ML estimates for real and hypothetical materials

ML-r²SCAN+rVV10 with HSE06 band edges run on Fm-3m Na2S(111) on P4/nmm SnO(001) finished: valence offset (film less substrate) = -0.75 eV
ML-r²SCAN+rVV10 with HSE06 band edges run on orthorhombic ScAlO3 (100) on a cubic Sc4C3 (110) substrate finished: valence offset (film less substrate) = -4.62 eV
ML-r²SCAN+rVV10 with HSE06 band edges run on cubic OsSi (100) on a cubic GaN (100) substrate finished: valence offset (film less substrate) = 2.05 eV
ML-r²SCAN+rVV10 with HSE06 band edges run on P63/mmc Na3P(0001) on F-43m GaSb(110) finished: valence offset (film less substrate) = -0.49 eV